At the ML-r²SCAN level, BIr2Ga (P4/mmm) shows a real dielectric function ε_1(633 nm) of 5.9.
According to ML-r²SCAN+rVV10, Bi₄Ba₉SbAs (Cmc2₁, no. 36) has a universal elastic anisotropy (A_U) of 0.55.